Approximate values: calculated results with some random noise added.

System: the amorphous Ti0.50(Si,Ge)0.50 contact to Si0.5Ge0.5 with Sb replacing Ge in the film (wide sample 6, site 20, neighbouring atoms 7 Ti, 1 Ge and 1 Si); functional: approximate r2SCAN (VASP, relaxed, spin orbit: False); shift of the electron barrier: about 0.06 eV.
The electron barrier from the first layer into the second obtained with approximate HSE06 with spin–orbit coupling for In0.1875Al0.8125P/GaP on GaP(001) is 0.40 eV.
Within approximate DFT-HSE06, the segregation energy (from the interior of Ge) for Tl substituting for Ge or Si at the Ge/Si(001) heterointerface (1.69×10¹⁴/cm²) comes to 0.1 eV.
For a system consisting of the Ru (21-30) grain boundary with O segregated to interstitial sites 1 and 2, the approximate DFT-r2SCAN segregation energy per defect is -2.24 eV.
The approximate DFT-r2SCAN functional places the migration barrier (along [0 0 1]) for vacancy-mediated Cl diffusion on the O sublattice in germania (P3_121, α-quartz, triply positive) (remark: The guest and the vacancy have formal charges of one sign, so they may repel, and be kept together only by the definition) at about 2.43 eV.
We consider Na on Zn's site next to interstitial Zn in wurtzite ZnO (P63mc) (remark: Na_Zn–Zn_i(+1) has rearranged away from the named sites; a level of Na_Zn may be missing), for which the approximate DFT-HSE06 binding energy (positive if they attract) (between neutral defects) is 5.36 eV.
The approximate r2SCAN+rVV10 with HSE06 band edges number for the valence offset (film less substrate) of the Cr2O3 (10-11)/Al4CO4 (110) heterojunction is -1.3 eV.
If you need the hole barrier for ZrO2 with a Ru metal gate (remark: a learned potential made the glass; doubtful), approximate r2SCAN with HSE06 band edges gives 3.55 eV.
[approximate r2SCAN with hybrid band edges] The hole barrier for amorphous Zr0.7Si0.3O1.71N0.19 on 4H-SiC (remark: a learned potential made the glass) is 1.97 eV.
With approximate DFT-r2SCAN, the lowest energy found relative to the nearest pair (charge -1, 3.98 Å apart) for Se on S's site next to Ta on Mo's site in 2H-MoS2 (P63/mmc) is about 0.0 eV.
With exchange and correlation described by approximate DFT-r2SCAN, the upper bound on the migration barrier (in all three dimensions) for Cu interstitial migration in hafnia (P2_1/c, monoclinic, singly positive) is about 2.42 eV.
Result for Si on Al's site next to a vacancy of Al in alpha-Al2O3 (R-3c) (remark: Si_Al–v_Al can rearrange into a lower defect; v_Al can rearrange into a lower defect), approximate DFT-HSE06 level, binding energy (positive if they attract) (Si_Al(+1) + v_Al(-2) → Si_Al–v_Al(-1)): about 1.5 eV.
